Li6Ca5Zn4Ge3Pt10 in P-4m2; ML-r2SCAN; plasma frequency 3.64 eV
AgNbO₃/PbTiO₃ heterojunction (substrate: Sr₀.₅Pb₀.₅TiO₃(001)); an ML model of a dielectric-dependent hybrid+SOC (remark: this method failed a lab check); electron barrier from the first layer into the second 0.49 eV
AgNbO3/KNbO3 on PrScO3(001); an ML model of a dielectric-dependent hybrid+SOC (remark: this method failed a lab check); electron barrier from the first layer into the second 0.01 eV
Ba₂TiNb₂WO₁₂ in P1; ML-HSE06; estimated band gap 4.28 eV